## a-Ba₀.₆₅Ti₀.₂₉Al₀.₀₆O₀.₅₂₈N₀.₅₂₈
ML-DFT-r2SCAN results
remark: a learned potential made the glass
static dielectric constant: 17.5

## a-(In₂O₃)₀.₆₂₆(SiO₂)₀.₂₆(HfO₂)₀.₁₁₄
ML-DFT-r2SCAN results
remark: a learned potential made the glass
static dielectric constant: 14.6

## a-Ge₃₀Si₃₂Se₃₈ (at.%)
ML-DFT-r2SCAN results
remark: a learned potential made the glass
static dielectric constant: 13.1

## a-(GeO₂)₀.₅₂₈(HfO₂)₀.₂₈₁(La₂O₃)₀.₁₂₄(TeO₂)₀.₀₆₇
ML-DFT-r2SCAN results
remark: a learned potential made the glass
static dielectric constant: 14.1